# Output of a DFT surrogate for known or invented materials (not first-principles results)

compound, space group, method, static dielectric constant
ZnThN₂, Pnma, ML-r²SCAN, 35.3